formula  space group  functional  spin-splitting energy ΔE (CB) [meV]
CsTl<sub>2</sub>InCl<sub>6</sub>  R-3  ML-r²SCAN+SOC  0.0